Estimates for ideal, clean interfaces

Calculations on Fd-3m YRh2(100) on P63/mmc Ru(10-10) with surrogate r²SCAN+rVV10 yield a work of separation of 4 J/m². Calculations on LaPt2 (110) (Fd-3m) deposited on SiGe (110) (F-43m) with surrogate r²SCAN+rVV10 (remark: this method failed a lab check: work of separation) yield a work of separation of 2.8 J/m². With surrogate r²SCAN+rVV10, we obtain for Y2BiO2 (101) (I4/mmm) deposited on ZrN (100) (Fm-3m) a work of separation of 1.25 J/m². Calculations on R-3 Mo3Te4(01-12) on Fm-3m Co2FeAl(110) with surrogate r²SCAN+rVV10 yield a work of separation of 1.27 J/m². Calculations on CdAs2 (100) (I4122) deposited on CaGa2As2 (10-14) (R-3m) with surrogate r²SCAN+rVV10 yield a work of separation of 0.81 J/m². Calculations on a Mg (0001)/Ti-terminated Ti2AlC (0001) stack with surrogate r²SCAN+rVV10 (remark: this method has passed no lab check, and failed one on pairs that react) yield a work of separation of 2.65 J/m². With surrogate r²SCAN+rVV10, we obtain for RbSmO2 (10-14) (R-3m) deposited on ScAuSn (110) (F-43m) a work of separation of 1.14 J/m². Calculations on CaHCl (001) (P4/nmm) deposited on AlF3 (11-20) (R-3c) with surrogate r²SCAN+rVV10 yield a work of separation of 0.49 J/m². With surrogate r²SCAN+rVV10, we obtain for a K (110)/TiAl-terminated Ti3AlN (111) stack (remark: this method has passed no lab check, and failed one on pairs that react) a work of separation of 1.02 J/m². With surrogate r²SCAN+rVV10, we obtain for Ag2SeO4 (001) (Fddd) deposited on HfZrO4 (10-2) (P21) [ferroelectric hafnia (210)] a work of separation of 1.1 J/m². Calculations on BaAg2 (011) (Imma) deposited on Ti2InN (0001) (P63/mmc) with surrogate r²SCAN+rVV10 yield a work of separation of 2.1 J/m². Calculations on Co2MnGa (111) (Fm-3m) deposited on Ti3AlN (100) (Pm-3m) with surrogate r²SCAN+rVV10 yield a work of separation of 4.35 J/m². With surrogate r²SCAN+rVV10, we obtain for ThNiSn (110) (F-43m) deposited on BaS3 (001) (P-421m) a work of separation of 2.43 J/m². Calculations on W2C (101) (Pbcn) deposited on Li2S (111) (Fm-3m) with surrogate r²SCAN+rVV10 (remark: this method failed a lab check: work of separation) yield a work of separation of 1.45 J/m². Calculations on NbRh3 (100) (Pm-3m) deposited on Cr2AlC (0001) (P63/mmc) with surrogate r²SCAN+rVV10 yield a work of separation of 5.62 J/m². With surrogate r²SCAN+rVV10, we obtain for an AgMg (110)/CdF2 (110) stack (remark: this method failed a lab check: a work of adhesion's change between two substrates) a work of separation of 1.98 J/m². Calculations on BaPd (010) (Cmcm) deposited on TiB2 (10-11) (P6/mmm) with surrogate r²SCAN+rVV10 yield a work of separation of 1.32 J/m². Calculations on ZnCr2O4 (100) (Fd-3m) deposited on InGaAs2 (001) (P-4m2) [zincblende (100)] with surrogate r²SCAN+rVV10 yield a work of separation of 1.54 J/m². Calculations on P63/mmc Dy(10-11) on Pm-3m LiTl(100) with surrogate r²SCAN+rVV10 yield a work of separation of 2.14 J/m². With surrogate r²SCAN+rVV10, we obtain for Cu (100) (Fm-3m) deposited on InBr (010) (Cmcm) (remark: this method failed a lab check: work of separation) a work of separation of 0.98 J/m². With surrogate r²SCAN+rVV10, we obtain for YPt3 (111) (Pm-3m) deposited on BaNbO3 (110) (Pm-3m) a work of separation of 1.78 J/m². Calculations on TiSi2 (021) (Cmcm) deposited on RbLuO2 (10-14) (R-3m) with surrogate r²SCAN+rVV10 (remark: this method failed a lab check: work of separation) yield a work of separation of 1.1 J/m². With surrogate r²SCAN+rVV10, we obtain for Ta5Ge3 (101) (I4/mcm) deposited on GaN (11-20) (P63mc) (remark: this method failed a lab check: work of separation) a work of separation of 2.83 J/m². Calculations on Rh (100) (Fm-3m) deposited on Y2C (10-14) (R-3m) with surrogate r²SCAN+rVV10 yield a work of separation of 3.8 J/m². With surrogate r²SCAN+rVV10, we obtain for Pd2Si (10-10) (P-62m) deposited on Pb (111) (Fm-3m) a work of separation of 1.96 J/m². With surrogate r²SCAN+rVV10, we obtain for a Nb (110)/TiAl-terminated Ti3AlN (001) stack (remark: this method has passed no lab check, and failed one on pairs that react) a work of separation of 3.45 J/m². Calculations on a Nb (110)/SrVO3 (110) stack with surrogate r²SCAN+rVV10 (remark: this method has passed no lab check, and failed one on pairs that react) yield a work of separation of 2.57 J/m². With surrogate r²SCAN+rVV10, we obtain for MgB2 (10-11) (P6/mmm) deposited on CsS (010) (Immm) (remark: this method failed a lab check: work of separation) a work of separation of 0.89 J/m². With surrogate r²SCAN+rVV10, we obtain for Fe3Al2Si4 (010) (Cmcm) deposited on ZrTe3 (001) (P21/m) a work of separation of 1.42 J/m². Calculations on Cr5B3 (001) (I4/mcm) deposited on Hf (0001) (P63/mmc) with surrogate r²SCAN+rVV10 yield a work of separation of 5.22 J/m². Calculations on CrB4 (101) (Pnnm) deposited on Gd2BiO2 (001) (I4/mmm) with surrogate r²SCAN+rVV10 yield a work of separation of 2.87 J/m². Calculations on SrHfO3 (010) (Pnma) deposited on BaCu2O2 (001) (I41/amd) with surrogate r²SCAN+rVV10 yield a work of separation of 2.52 J/m².